Properties predicted by machine learning for possibly hypothetical materials.

[ML-r2SCAN] La2Ru3Si (R-3m, rhombohedral): lowest plasmon = 14 eV